ML estimates for known or invented materials (not calculations)

ML-r2SCAN+rVV10 run on BL Sb2S3 (SG #2) (remark: this method failed a lab check) finished: W_sep = 0.29 J/m2
ML-r2SCAN+rVV10 with HSE06 band edges run on MgF2 (110)/MoSe2 (0001), lattice match 2 finished: valence band offset E_v(MgF2) − E_v(MoSe2) = -6.1 eV
ML-r2SCAN+rVV10 run on Mo2SiO7 in P4/mbm, #127 finished: estimated energy band gap = 0.0 eV
ML-DFT (r2SCAN) run on Nb3W6C8 in P-42m, (100) surface finished: specific surface energy = 2.3 J/m2